Rough figures, taken from calculations and perturbed at random

Compound, Symmetry, Case, Functional, Remark, Result
zinc-blende cadmium telluride, -, "W diffusing interstitially, q = +1, unpaired electrons: 3", approximate r2SCAN meta-GGA, "The search reached its limit of time before it had tried every likely hop, so a lower path is likelier than usual; If the spin changes on the way, to 5 unpaired electrons, the barrier in r2SCAN could be as low as 0.75 eV", migration barrier (in all three dimensions) 0.76 eV
orthorhombic disilicon dinitride oxide, -, "As diffusing interstitially, q = +1", approximate HSE06 hybrid DFT, "At the highest saddle the closed shell isn't the lowest electronic state; If the spin changes on the way, to 2 unpaired electrons, the barrier in r2SCAN could be as low as 0.53 eV; If the spin changes on the way, to 2 unpaired electrons, the barrier in HSE06 could be as low as 0.58 eV", migration barrier (along [0 0 1]) 1.51 eV
InGaZnO4, P2/m, "Ta migration by the interstitial mechanism, ordered crystalline, charge +5", approximate r2SCAN meta-GGA, "The r2SCAN search in the smaller supercell gave a path whose top lies 0.4 eV above this path's highest saddle in that same cell; In r2SCAN a form with the displaced host atom further from the guest, or the host further rearranged, lies up to 1.2 eV below the lowest compact form", migration barrier (along [0 1 0]) 1.7 eV
anatase titania, -, "Ge diffusing interstitially, q = +4", approximate r2SCAN meta-GGA, -, migration barrier (in all three dimensions) 1.44 eV